# Approximate values from a learned model (not calculations)

Q: What does ML-hybrid DFT (HSE06) give for the Li(Sr) defect in ZrSrN2 in P4/nmm (remark: further charges may be stable)?
A: The trap level E_t − E_v (0/-) is 0.03 eV.